Estimates, from a fitted model

# ML-estimated θ_D [kelvins]; ML-estimated atomic volume Ω [Å^3]; ML-estimated linear thermal expansion coefficient [10⁻⁶/K]; ML-estimated thermal conductivity [W/mK]
LuOs3Ge2: 280 16.09 7.7 6.3
Co4Ge24 (Cmcm): 331 17.41 14.6 20.1
NaW2Ga: 274 17.22 11.8 19.1
Mg4As6S7: 310 21.3 14.0 2.71
LiNi2Si: 455 10.64 15.2 79
Pd0.9504Ni0.0096Te1.01As0.03: 205 21.3 14.7 12.4
NaGd(CrO4)2: 351 13.98 13.2 3.23
AgOs2As2: 261 16.45 9.3 7.0
YbSi2Au5 (I4/mmm): 177 17.54 15.3 20.2
NbNiSe2: 254 17.78 13.1 2.66
EuRuAsO: 269 17.83 12.4 3.92
MoN2: 745 9.72 5.0 56
BaSn9Ni2: 216 24.4 16.0 17.8
Cr3Bi2: 208 19.80 15.3 2.43
WSr2: 144 39.0 18.1 9.8
CeAl3W: 318 19.07 10.0 6.2
RbNi2S2: 230 19.69 28.4 4.12
InSb2: 181 29.0 14.0 6.3
DyMn0.3Al2.7: 418 18.75 14.7 18.1
YbCr2As2: 252 18.20 15.2 8.4
GdMnC: 346 15.32 11.2 6.6
SrBe2Au2: 228 18.13 14.5 27.4
K4SnSe4: 161 34.0 28.3 0.82
Co19Ge12: 408 12.31 13.9 8.3
AlZrTe2: 252 25.1 12.5 4.23
SrOsAs2: 241 21.5 12.2 3.86
SrPt4O12 (Im-3): 312 12.18 8.6 5.8
Al5GeTa6 (Cmmm): 378 16.20 8.2 17.3
LuBiCu4: 230 16.41 14.2 7.7
Ca0.41Sr0.59Pd3P (I41md): 229 17.42 14.5 14.7
LaAsIr: 227 21.8 9.9 4.59
FePd2Se2 (P21/m): 220 16.69 15.1 2.17